Estimates, from a fitted model

# ML-estimated ΔH_f [eV/atom]; ML-estimated shear modulus [gigapascals]; ML-estimated bulk modulus [gigapascals]; ML-estimated average atomic volume [Å³ per atom]
CSBr 0.13 5.8 10.1 23.3
Ca3Bi4Te9 -0.74 20 35.7 33.2
Ba3N2 -0.67 14 36.7 27.6
LiNdAsRhO6 -2.2 58 127 11.71
Ni2C2 0.16 90 222 8.58
K3MnFe2Cl11 -1.6 9 19.0 26.1
Ga13Os4 -0.28 72 117 17.70
BiSF -1.3 22 47.4 20.1